1. La3CoAl3In2 (P-62m): ML-DFT (r2SCAN) E_coh 4.0 eV atom⁻¹
2. rhombohedral La2PdS (R-3m): ML-r2SCAN+rVV10 E_coh 5.5 eV atom⁻¹
3. IrLu2NbN5 (R3m): ML-DFT (r2SCAN) E_coh 6.2 eV atom⁻¹
4. trigonal Ag3In3Pb2Sn (P3m1): ML-DFT (r2SCAN) E_coh 2.7 eV atom⁻¹
5. cubic Li2PtSb (F-43m): ML-DFT (r2SCAN) E_coh 3.6 eV atom⁻¹
6. cubic MoRu2Cu (Fm-3m): ML-DFT (r2SCAN) E_coh 5.4 eV atom⁻¹
7. Si3Te5Se (P21/c): ML-r2SCAN+rVV10 E_coh 3.4 eV atom⁻¹
8. CsAgKF6 (Pnma): ML-DFT (r2SCAN) E_coh 3.1 eV atom⁻¹